Learned estimates of DFT results for real and hypothetical materials (not simulated directly).

[ML-r²SCAN+rVV10 with HSE06 band edges] MgZn3S4 (No. 161), nitrogen on the sulfur site (remark: further charges may be stable): (0/-1) defect level above the top of the valence band = 0.61 eV
[ML-DD-RSH-CAM] K3NbSe4 (No. 62), vanadium on the niobium site (remark: further charges may be stable): (0/-1) defect level above the top of the valence band = 2.01 eV
[ML-DD-RSH-CAM] YAM (YAM), silver on the yttrium site (remark: further charges may be stable): (0/-1) defect level above the top of the valence band = 2.85 eV
[ML-r²SCAN with HSE06 band edges] BaSr2Ge12O27 (R32), Ge vacancy (remark: further charges may be stable): (0/-1) defect level above the top of the valence band = 2.53 eV